Estimated by a model fitted to DFT

surrogate r²SCAN+rVV10 run on P63/mmc CrSb(10-10) grown on Pmn21 WTe2(001) finished: work of separation = 0.3 J m⁻²
surrogate r²SCAN+rVV10 run on P21/c La2SiO5(10-1) grown on R-3m BaGeF6(01-12) finished: work of separation = 0.7 J m⁻²
surrogate r²SCAN+rVV10 run on P63/mmc Ti(0001) on Pm-3m TiTc(100) finished: work of separation = 5.8 J m⁻²
surrogate r²SCAN+rVV10 run on Fd-3m C(100) grown on I4/mmm Bi2O2Te(103) finished: work of separation = 2.1 J m⁻²
surrogate r²SCAN+rVV10 run on C2/m TiO(20-1) grown on I4/mmm SnF4(001) (remark: this method failed a lab check: work of separation) finished: work of separation = 1.8 J m⁻²
surrogate r²SCAN+rVV10 run on Cmm2 V2MoO8(010) grown on R-3m RbTmS2(10-14) finished: work of separation = 0.9 J m⁻²
surrogate r²SCAN+rVV10 run on Al(111)–TiSi(001) (FeB type) interface (remark: this method has passed no lab check, and failed one on pairs that react) finished: work of separation = 2.3 J m⁻²
surrogate r²SCAN+rVV10 run on Pnma Nb2C(201) grown on R-3m KDyS2(10-14) (remark: this method failed a lab check: work of separation) finished: work of separation = 1.5 J m⁻²